Machine-learning estimates, not calculations

1. m-hafnium(IV) oxide, Ni_Hf–Ca_Hf pair: estimated HSE06 hybrid DFT (remark: shallow levels aren't counted) (-3/-2) defect level above the top of the valence band 2.14 eV
2. ZrSiO4 [I41/amd], Be migration by the interstitial mechanism, zircon-type, charge +2: ML-predicted r2SCAN meta-GGA migration barrier 0.54 eV